# Output of a DFT surrogate for known or invented materials (not first-principles results)

With ML-r2SCAN meta-GGA, we obtain for amorphous Co83B14Cr3 (remark: a learned potential made the glass) a mean coordination number of 12.3.

Calculations on amorphous Ni39Pd26P35 with ML-r2SCAN meta-GGA (remark: a learned potential made the glass) yield a mean coordination number of 10.2.

Calculations on non-crystalline Pb<sub>62</sub>Si<sub>15</sub>Te<sub>23</sub> with ML-r2SCAN+rVV10 (remark: a learned potential made the glass) yield a mean coordination number of 5.1.

Calculations on non-crystalline Ge<sub>15</sub>Te<sub>20</sub>Se<sub>28</sub>S<sub>37</sub> with ML-r2SCAN+rVV10 (remark: a learned potential made the glass) yield a mean coordination number of 2.3.